Estimated by a model fitted to DFT

Formula & Method & Remark & Result \\
\hline
MgGeP$_2$(001) with a SrTl(100) overlayer & ML-estimated r2SCAN+rVV10 & this method failed a lab check: work of separation & separation work 2.28 J/m² \\
P-6m2 TaN(11-20) on P-3m1 Er2O2Se(0001) & ML-estimated r2SCAN+rVV10 & this method failed a lab check: work of separation & separation work 2.3 J/m² \\
TlI(010) with a Ti$_2$AlN(0001) overlayer & ML-estimated r2SCAN+rVV10 & this method failed a lab check: work of separation & separation work 1.28 J/m² \\
CuAu(101) on SiO2(101) (α-cristobalite structure) & ML-estimated r2SCAN+rVV10 & this method failed a lab check: a work of adhesion's change between two substrates & ideal work of separation (W$_{sep}$) 0.4 J/m² \\
GaGeTe(0001) with a BaZrO$_3$(100) overlayer & ML-estimated r2SCAN+rVV10 & - & separation work 0.34 J/m² \\
HfSi$_2$(010) with a Cu$_2$GeTe$_3$(101) overlayer & ML-estimated r2SCAN+rVV10 & - & separation work 2.2 J/m² \\
VTc(111) with a Ti(0001) overlayer & ML-estimated r2SCAN+rVV10 & - & separation work 5.32 J/m² \\
P42/mnm GeO2(100) on P-4m2 Si3Ge(210) [diamond structure (310)] & ML-estimated r2SCAN+rVV10 & - & separation work 1.14 J/m² \\
P4/mmm TiAl(001) on Pm-3m Ti3InN(100) & ML-estimated r2SCAN+rVV10 & - & separation work 3.82 J/m² \\
P-3m1 PtSe2(0001) on Cc Cu2SiS3(010) & ML-estimated r2SCAN+rVV10 & this method failed a lab check: work of separation & separation work 0.26 J/m² \\
Cs$_2$O(0001) with a Sb(01-15) overlayer & ML-estimated r2SCAN+rVV10 & this method failed a lab check: work of separation & separation work 0.39 J/m² \\
Immm V3B4(001) on I4/mmm Ba2ZrO4(001) & ML-estimated r2SCAN+rVV10 & this method failed a lab check: work of separation & separation work 1.61 J/m² \\
BeO(10-10) with an InGaN$_2$(110) [wurtzite (10-10)] overlayer & ML-estimated r2SCAN+rVV10 & - & separation work 0.94 J/m² \\
Cs$_2$HgO$_2$(001) with a Ti$_2$GaN(0001) overlayer & ML-estimated r2SCAN+rVV10 & this method failed a lab check: work of separation & separation work 0.47 J/m² \\
orthorhombic CaSnO$_3$(010) with a CaCN$_2$(11-20) overlayer & ML-estimated r2SCAN+rVV10 & - & separation work 1.28 J/m² \\
Cmcm CrB(111) on I4/mmm Sr4As2O(001) & ML-estimated r2SCAN+rVV10 & this method failed a lab check: work of separation & separation work 1.16 J/m² \\
Fm-3m Li2S(111) on P-6c2 BaTiSi3O9(0001) & ML-estimated r2SCAN+rVV10 & - & separation work 0.72 J/m² \\
Fm-3m LaBi(100) on P63/mmc Hf(10-10) & ML-estimated r2SCAN+rVV10 & - & separation work 2.02 J/m² \\
SnTe(110) with a Hf$_3$AlN(010) overlayer & ML-estimated r2SCAN+rVV10 & this method failed a lab check: work of separation & separation work 2.68 J/m² \\
FeP$_2$(101) with a Tl(10-10) overlayer & ML-estimated r2SCAN+rVV10 & this method failed a lab check: work of separation & separation work 1.3 J/m² \\
Pna21 ZnSiN2(010) on Cmcm CsCuO(100) & ML-estimated r2SCAN+rVV10 & - & separation work 0.91 J/m² \\
FeSe$_2$(101) with a LaMg(110) overlayer & ML-estimated r2SCAN+rVV10 & this method failed a lab check: work of separation & separation work 2.27 J/m² \\
Pm-3m ScRh3(100) on P21212 Pd7Se4(010) & ML-estimated r2SCAN+rVV10 & - & separation work 3.03 J/m² \\
InGaN$_2$(100) [wurtzite (11-20)] with a V$_3$B$_2$(100) overlayer & ML-estimated r2SCAN+rVV10 & this method failed a lab check: work of separation & separation work 4.17 J/m² \\